Properties predicted by machine learning for real and hypothetical materials (not simulated directly)

an ML model of a learned potential gives 39.8SiO2-27.3TiO2-13.6Al2O3-19.3SrO glass (mol%) a density of 3.2 g/cm^3.